# Predictions of a model fitted to DFT for materials that may not exist

With ML-r2SCAN meta-GGA, we obtain for LuSbO4(105) (No. 141) a γ_surf of 1.1 J m⁻².
With ML-r2SCAN+rVV10, we obtain for CuSiTeSe (No. 9) (temperature: 300) an isotopically pure average lattice thermal conductivity at 300 K (r2SCAN, BTE) of 5 W/mK.
With ML-r2SCAN+U, we obtain for HgMoO4 (P2/c) a bulk modulus of 83 GPa.
Calculations on amorphous Ti67Hf33 oxide with ML-r2SCAN meta-GGA (remark: a learned potential made the glass) yield a static dielectric constant ε_0 of 26.